Estimates, from a fitted model

# ML-estimated static dielectric constant; ML-estimated bulk modulus B [GPa]
Sr$_{3}$ZnN$_{2}$O is 20 77
Na2Ti12O25 is 29 142
Ba2Pt(GeO4)2 is 10 84
Sr$_{3}$CaNb$_{2}$O$_{9}$ is 33 124
Y2W5O13 is 17 174
LaSnTaO$_{6}$ is 25 143
triclinic Sb$_{3}$PO$_{7}$ (space group P-1) is 17 33.8
orthorhombic CeTiNbO$_{6}$ (space group Pnma) is 43 130
Sc$_{0.25}$Ga$_{0.75}$N is 12 175
K3BaTa2FeO9 is 32 115
IrI₃ (space group Pmmn) is 6.7 20.3
K$_{2}$As$_{3}$ is 10 18.7
tetragonal Sr$_{0.9}$Co$_{0.1}$TiO$_{3}$ (space group P4mm) is 270 159
SmGa$_{3}$Pb$_{2}$O$_{8}$ is 21 75
KV$_{2}$O$_{5}$ is 9 38.4
Ba$_{6}$Ca$_{2}$Sm$_{2}$Ta$_{4}$O$_{21}$ is 30 130